Surrogate-model predictions

We ran ML-predicted r²SCAN+rVV10 on Ibam SiS2(110) on Cmcm InVO4(011) and found that its work of separation is 0.2 J/m².
When cubic Hg3S2Cl2(100)/tetragonal BiOCl(001) is calculated with ML-predicted r²SCAN+rVV10, the work of separation is 0.2 J/m².
We ran ML-predicted r²SCAN+rVV10 on Fm-3m RbH(110) on F-43m Li2AgSb(110) and found that its work of separation is 0.7 J/m².
We ran ML-predicted r²SCAN+rVV10 on I4/mcm Cr5B3(101) on Fd-3m Fe3O4(110) and found that its work of separation is 3.8 J/m².
We ran ML-predicted r²SCAN+rVV10 on Cmcm NiB(111) on Fm-3m CoSi2(110) and found that its work of separation is 3.4 J/m².
When orthorhombic Ir3Si4(100)/CsCl-type VTc(100) is calculated with ML-predicted r²SCAN+rVV10, the work of separation is 5.5 J/m².
We ran ML-predicted r²SCAN+rVV10 on hexagonal YSi2(10-10)/tetragonal Mn2Au(103) and found that its work of separation is 2.3 J/m².
When antifluorite Ir2P(110)/cubic Cu3Au(110) is calculated with ML-predicted r²SCAN+rVV10, the work of separation is 3.5 J/m².
When Ir(001) on TaSi2(0001) (C40 structure) is calculated with ML-predicted r²SCAN+rVV10 (remark: this method has passed no lab check, and failed one on pairs that react), the work of separation is 5.7 J/m².
We ran ML-predicted r²SCAN+rVV10 on CsCl-type TiRe(111)/tetragonal Zr2Ni(110) and found that its work of separation is 4.7 J/m².
When tetragonal Ti4O5(100)/cubic LaTe(100) is calculated with ML-predicted r²SCAN+rVV10, the work of separation is 1.3 J/m².
We ran ML-predicted r²SCAN+rVV10 on trigonal Se(10-10)/orthorhombic AlGaN2(100) [wurtzite (11-20)] and found that its work of separation is 0.7 J/m².
We ran ML-predicted r²SCAN+rVV10 on tetragonal Zr3Te(110)/rhombohedral KErS2(10-14) (remark: this method failed a lab check: work of separation) and found that its work of separation is 1.4 J/m².
When the interface between Y(0001) and spinel-type ZnGa2O4(001) is calculated with ML-predicted r²SCAN+rVV10 (remark: this method failed a lab check: a work of adhesion's change between two substrates), the work of separation is 2.5 J/m².
When Fm-3m Th(100) on P41212 SiO2(101) is calculated with ML-predicted r²SCAN+rVV10 (remark: this method failed a lab check: work of separation), the work of separation is 2.7 J/m².
When I-43m Pd16S7(110) on F-43m SiC(110) is calculated with ML-predicted r²SCAN+rVV10 (remark: this method failed a lab check: work of separation), the work of separation is 3.1 J/m².